Machine-learning estimates, not calculations

Pm-3m VIr3(110) on top of Fm-3m CoSi2(110) was studied in estimated r²SCAN+rVV10, where its ideal work of separation equals 5.12 J/m².
Pm-3m YAg(110) on top of Pm-3m Pd3Sn(111) was studied in estimated r²SCAN+rVV10, where its ideal work of separation equals 2.91 J/m².
Within estimated r²SCAN+rVV10, Im-3m Ta(111) on top of P42/mnm RuO2(100) is found to have an ideal work of separation of 6 J/m².
Pmmn RuB2(110) on Fd-3m SrPd2(100) was studied in estimated r²SCAN+rVV10, where its ideal work of separation equals 2.94 J/m².
P6422 TaSi2(10-10) on R-3m PtCoO2(0001) was studied in estimated r²SCAN+rVV10, where its ideal work of separation equals 5.73 J/m².
the Cd(0001)/C40-type TaSi2(10−11) interface was studied in estimated r²SCAN+rVV10 (remark: this method has passed no lab check, and failed one on pairs that react), where its ideal work of separation equals 1.58 J/m².
Pm-3m MgAg(110) on top of P-62m TaN(10-11) was studied in estimated r²SCAN+rVV10, where its ideal work of separation equals 2.18 J/m².
Within estimated r²SCAN+rVV10, P-6m2 TaN(10-10) on top of I4/mmm WSi2(001) is found to have an ideal work of separation of 1.98 J/m².